According to ML-r2SCAN+rVV10 with HSE06 band edges, ErMg (100) [Pm3̄m] on GeTe (111) [Fm3̄m] (remark: this method failed a lab check; 4f levels left out) has a ΦBn of 0.14 eV.

According to ML-r2SCAN+rVV10, CuAu(101) on LaAlO3(10−14) (rhombohedral perovskite structure) (remark: this method failed a lab check) has a W_sep of 1.01 J/m^2.

According to ML-DFT-HSE06, Ta4Si3Ag4GeO20 [C2/c] has a high-frequency relative permittivity of 3.90.

According to ML-r2SCAN+rVV10, monoclinic Sb₆Te₁₂Pb₆Se₂S [P2₁/c] has a CBM effective mass of 0.211 m0.

According to ML-DFT-HSE06, orthorhombic Na₃MoO₃N [Pmn2₁] has a high-frequency relative permittivity of 2.70.

At the ML-DFT-r2SCAN level, Pt alloyed with Cr (T = 700 K) shows a free energy change per solute atom on segregation from the bulk to grain boundaries of 0.07 eV.

According to ML-r2SCAN with HSE06 band edges, S on F's site in IrF3 [R-3c] (remark: further charges may be stable) has a trap level Et − Ev (0/+1) of 0.52 eV.

At the ML-r2SCAN+rVV10 level, non-crystalline ITZO (In:Zn:Sn = 57:33:10) (remark: a learned potential made the glass) shows a formation energy per atom of -1.71 eV atom⁻¹.

According to ML-HSE06+SOC, the interface of In₀.₅Ga₀.₅As with In₀.₁₂₅Al₀.₈₇₅As₀.₁₂₅P₀.₈₇₅ (substrate: GaAs(001)) (remark: this method failed a lab check) has a valence band lineup (first layer measured from the second layer) of 0.97 eV.

According to ML-GW (G₀W₀@r2SCAN), orthorhombic Rb₂In₃Cu₃Te₉ [Immm] has an estimated band gap of 0.84 eV.

At the ML-DFT-HSE06 level, CaReH9 [P63/mmc] shows an estimated band gap of 4.56 eV.

At the ML-DFT-r2SCAN level, SrIn6Ga2SnIr [P4/nmm] (remark: without LO-TO splitting) shows an ω_max(Γ) of 200 1/cm.

At the ML-r2SCAN+rVV10 level, a neutral vacant C site (VC) in monoclinic C₂H₁₀Ce₂F₁₀Nb₂ [C2/c] (C-rich growth conditions) shows a defect formation energy of 0.82 eV.

According to ML-DFT-r2SCAN, trigonal Gd₂TeS₂ [P3̄m1] (300 K) has a lattice thermal conductivity κ_pure of isotopically pure material of 3.7 W/(m K).

At the ML-DFT-HSE06 level, monoclinic Ba₃W₂O₉ [P2₁/m] shows an estimated band gap of 4.60 eV.

At the ML-r2SCAN+rVV10 level, the (100) surface of LiAgGa2O4 [I-4] shows a surface energy per unit area of 1.49 J/m^2.